cubic Laves phase Cr2Hf
functional: ML-r2SCAN
resistivity at 300 K: 27.3 μΩ cm

Ag3Ir (P63cm)
functional: ML-r2SCAN
resistivity at 300 K: 9.6 μΩ cm

orthorhombic BiNb5 (Cmmm)
functional: ML-r2SCAN
resistivity at 300 K: 48 μΩ cm

VB3 (C2/m)
functional: ML-r2SCAN
resistivity at 300 K: 13.8 μΩ cm

rhombohedral Th6KCsC4N4 (R-3m)
functional: ML-r2SCAN
resistivity at 300 K: 77 μΩ cm

cubic RuV7 (Im-3m)
functional: ML-PBEsol+SOC
resistivity at 300 K: 19.8 μΩ cm

hexagonal Zn5K (P6/mmm)
functional: ML-PBEsol
resistivity at 300 K: 17.0 μΩ cm

tetragonal InYb2Ge2 (P4/mbm)
functional: ML-PBEsol
resistivity at 300 K: 32.5 μΩ cm

cubic Zn2MgSc (Fm-3m)
functional: ML-r2SCAN
resistivity at 300 K: 9.0 μΩ cm

monoclinic Ti2Sc4N3S3 (C2/c)
functional: ML-r2SCAN
resistivity at 300 K: 52 μΩ cm

monoclinic Ir5Ni4Co (P2/m)
functional: ML-PBEsol
resistivity at 300 K: 14.9 μΩ cm

tetragonal Mn2BaSi2 (I4/mmm)
functional: ML-PBEsol
resistivity at 300 K: 97 μΩ cm

ScMgRh4In2 (P4/mmm)
functional: ML-PBEsol+SOC
resistivity at 300 K: 7.0 μΩ cm

Ti4N (Cmmm)
functional: ML-r2SCAN
resistivity at 300 K: 47 μΩ cm

tetragonal AgRh2 (I4/mmm)
functional: ML-r2SCAN
resistivity at 300 K: 8.6 μΩ cm

Hf3Nb4Zn3Mo3 (I4mm)
functional: ML-PBEsol
resistivity at 300 K: 43.9 μΩ cm

hexagonal Au3Ni2La3 (P-62m)
functional: ML-r2SCAN
resistivity at 300 K: 51 μΩ cm

trigonal Ni2NbP2 (P-3m1)
functional: ML-PBEsol
resistivity at 300 K: 20.8 μΩ cm

hexagonal Ga2In21Cd3Tm (P6/mmm)
functional: ML-r2SCAN
resistivity at 300 K: 33.0 μΩ cm

Hf15V3As5P10 (P3)
functional: ML-r2SCAN
resistivity at 300 K: 73 μΩ cm

tetragonal RuMoNb6 (I4/mmm)
functional: ML-r2SCAN
resistivity at 300 K: 8.9 μΩ cm

tetragonal Cu2AgSe2 (P-421m)
functional: ML-r2SCAN
resistivity at 300 K: 61 μΩ cm

tetragonal ScY4Si3 (I4/mcm)
functional: ML-PBEsol
resistivity at 300 K: 140 μΩ cm

orthorhombic AuSr4N2 (Cmcm)
functional: ML-PBEsol
resistivity at 300 K: 78 μΩ cm